Machine-learning estimates, not calculations

Compound & Space group & System & Theory & Remark & Result \\
\hline
monoclinic hafnium oxide & - & oxygen vacancy complexed with a substitutional tellurium impurity at the oxygen site (V_O–Te_O) & ML-estimated HSE06 hybrid DFT & shallow levels aren't counted & transition level above valence band (+6/+4) 0.67 eV \\
4H-SiC & P63mc & Ag on Si's site next to La on C's site & ML-HSE06 hybrid DFT & shallow levels aren't counted & transition level above valence band (+1/0) 0.84 eV \\